Values estimated by a neural network for real and hypothetical materials (not calculations):

At the ML-r2SCAN+rVV10 level, BaAg2SnSe2S2 in C2 (temp. 300 K) shows an isotope-pure lattice thermal conductivity (LTC) of 0.64 W m-1 K-1.
At the ML-r2SCAN+rVV10 level, Bi2S3 in Pnn2 (temperature: 300) shows an average lattice thermal conductivity κ_L at 300 K without isotope scattering (Boltzmann transport equation, r2SCAN) of 1.14 W m-1 K-1.
According to ML-DFT-r2SCAN, Zn2(AsSe4)(SeH) in C2 (at 300 K) has an isotope-pure lattice thermal conductivity (LTC) of 2.00 W m-1 K-1.
At the ML-r2SCAN+rVV10 level, Al2TeSe2 in P-1 (temp. 300 K) shows an isotope-pure lattice thermal conductivity (LTC) of 3.02 W m-1 K-1.
According to ML-DFT-r2SCAN, Sc2CdO4 in P-3m1 (temperature: 300) has an average lattice thermal conductivity κ_L at 300 K without isotope scattering (Boltzmann transport equation, r2SCAN) of 6.2 W m-1 K-1.
According to ML-r2SCAN+rVV10, CaAu2GeS4 in C2221 (temp. 300 K) has an isotope-pure lattice thermal conductivity (LTC) of 1.12 W m-1 K-1.
According to ML-DFT-r2SCAN, CdBe2S3 in Cmc21 (temp. 300 K) has an isotope-pure lattice thermal conductivity (LTC) of 12.1 W m-1 K-1.
According to ML-DFT-r2SCAN, Sr3HgO4 in P31m has an average lattice thermal conductivity κ_L at 300 K without isotope scattering (Boltzmann transport equation, r2SCAN) of 4.8 W m-1 K-1.